Surrogate-model predictions

formula, symmetry, case, functional, remark, result
θ-Al2O3, C2/m, Sn on Al's site next to interstitial Cu, ML-HSE06 hybrid DFT, -, "Eb (positive = bound) for p-type limit, EF = Ev -1.52 eV"
monoclinic HfO2, "P21/c, #14", selenium–scandium defect pair (Se_O–Sc_Hf), ML-predicted HSE06 hybrid DFT, shallow levels aren't counted, (3+/+) transition level above the valence band 1.48 eV
diamond-cubic C, -, "vacancy-mediated lutetium diffusion on the carbon sublattice, q = 0", estimated r2SCAN meta-GGA, -, migration barrier 9.57 eV
cubic BAs, "F-43m, #216", beryllium–aluminum defect pair (Be_i–Al_B), surrogate HSE06 hybrid DFT, -, Eb (positive = bound) for Al_B (q = 0) + Be_i (q = 0) ⇌ (Al_B-Be_i) (q = 0) 0.06 eV